monoclinic Ca₂TaN₃ [C2/c] was studied in ML-r²SCAN, where its vibrational free energy at 50 K equals 64.1 meV/atom.
Within ML-r²SCAN, Cs2NaMn(CN)6 [P21/c] is found to have a vibrational free energy at 50 K of 88.6 meV/atom.
Within ML-r2SCAN+rVV10, monoclinic Na₄CdO₃ [Cc] is found to have a vibrational free energy at 50 K of 45.1 meV/atom.
triclinic C₁₂H₁₆GaNO₅W [P1̄] was studied in ML-r2SCAN+rVV10, where its vibrational free energy at 50 K equals 201.9 meV/atom.
Zn2Ge(AsO4)2 [P21/c] was studied in ML-r2SCAN+U, where its vibrational free energy at 50 K equals 70.4 meV/atom.
Within ML-r²SCAN, orthorhombic ScPb₂O₄ [Imma] is found to have a vibrational free energy at 50 K of 48.2 meV/atom.
Sr3Zr2TiO9 [P-3m1] was studied in ML-r²SCAN, where its vibrational free energy at 50 K equals 55.7 meV/atom.
Within ML-r²SCAN, triclinic La₄Te₃SeO₁₆F₄ [P1̄] is found to have a vibrational free energy at 50 K of 60.7 meV/atom.
Sr3MnS5 [I4/mcm] was studied in ML-r2SCAN+rVV10, where its vibrational free energy at 50 K equals 32.0 meV/atom.
hexagonal Y(IO₃)₃ [P6₃] was studied in ML-r²SCAN, where its vibrational free energy at 50 K equals 63.2 meV/atom.
Within ML-r²SCAN, tetragonal Nd₃B₂₀ [I4₁/a] is found to have a vibrational free energy at 50 K of 111.3 meV/atom.
tetragonal Hf₃SnO₈ [I4̄2m] was studied in ML-r²SCAN, where its vibrational free energy at 50 K equals 67.4 meV/atom.
Within ML-r2SCAN+rVV10, monoclinic KGa₂Bi₄Cl₁₅ [C2/c] is found to have a vibrational free energy at 50 K of 23.3 meV/atom.
hexagonal Nb₅N₆ [P6₃/mcm] was studied in ML-r²SCAN, where its vibrational free energy at 50 K equals 72.8 meV/atom.
Within ML-r²SCAN, Sr3HoInO6 [R-3c] is found to have a vibrational free energy at 50 K of 48.7 meV/atom.
rhombohedral BaSr₇PtTi₇O₂₄ [R3m] was studied in ML-r2SCAN+U, where its vibrational free energy at 50 K equals 59.6 meV/atom.